Estimated by a model fitted to DFT

When vacancy-mediated W diffusion in Al2O3 (space group C2/m) (θ-phase, on Al's site, paired with a vacancy of Al, charge 0) is calculated with surrogate HSE06, the hopping barrier for long-range diffusion is 3.01 eV.